Estimates, from a fitted model

ML-estimated optical refractive index:
H10O14Se3 1.54
Cl6Li3Y 1.69
GaTiH9C3Br2O 1.74
K3NaFeF6 1.39
InI0.8Cl2.2 1.92
Cr2F8KLi 1.48
Cl2Ga2H6Zn 1.70
KO9P3Zn (Pnc2, #30) 1.52
PS3Tl3 2.95
CaSO3 (calcium sulphite) 1.68
BaHNO4 1.60
H2Mo3Se7 3.50
GeK2Li2O4 (P-1, #2) 1.62
AgInO6Si2 (C2/c, #15) 1.79
Sr2Al3P5Pt2O19 1.74
F16S2Sn 1.32
Ca3.5Tb0.5Bi3 3.74
PbSe4W 3.70
LaAl5Bi4O15 2.27
F14Na2Sc2Sr3 1.44
Cu3Ag5P3.84Te0.16HO16 1.94
Zr0.8Sb0.2O2 2.16
H3MoPSe7 2.71
I2O6Pb3Se2 2.27
CuO8V2Zn2 (P-1, #2) 2.13
Mg0.9MoZn0.1O4 1.81
BeO7Si2Zn2 1.69
AlCuHO5Si 1.73
NaGaH2CO5 1.58
Ga2Ge2Mg2O9 1.81
BS3Sc (R-3c, #167) 2.58
SI2 (sulfur diiodide) 2.81